Neural-network predictions for possibly hypothetical materials (not calculations):

| crystal | symmetry | method | electron effective mass [m_e] |
|---|---|---|---|
| CsLuNiO3 | Cmcm | ML-r2SCAN+U | 10 |